At the ML-r²SCAN level, Ba8Na2As (C2/m) shows a stiffness coefficient c33 of 14 GPa.
At the ML-r²SCAN level, Hf4C2AsS (P-6m2) shows a stiffness coefficient c33 of 342 GPa.
According to ML-r²SCAN, hexagonal GeHg7N6SiTe2Ti14 (#194) has a stiffness coefficient c33 of 198 GPa.
According to ML-r²SCAN+rVV10, Cd3Se2S (P21/m) has a stiffness coefficient c33 of 71 GPa.
At the ML-r²SCAN level, monoclinic AuBa4Ni3 (#6) shows a stiffness coefficient c33 of 34 GPa.
According to ML-r²SCAN+rVV10, Ac2Te3 (Pnma) has a stiffness coefficient c33 of 79 GPa.
According to ML-r²SCAN, B8 BeSe has a stiffness coefficient c33 of 207 GPa.
At the ML-r²SCAN+rVV10 level, Th3Ti4Ni6Te6As11 (I4/mmm) shows a stiffness coefficient c33 of 85 GPa.